KInF4 [Pnna]
functional: ML-r²SCAN+rVV10 shifted to the HSE06 gap
α at 589 nm (direct transitions only): 0.0 per μm